A fitted model's guesses (not simulated directly):

ML-r2SCAN with HSE06 band edges run on Cu2Al2TeO3 (space group C2), Al vacancy, in the growth that favours it most (remark: further charges may be stable) finished: midgap formation energy = 3.1 eV
ML-HSE06 with spin-orbit coupling run on monoclinic Pb₂InNpBr₈ (space group P2/m, #10) finished: predicted band gap = 2.6 eV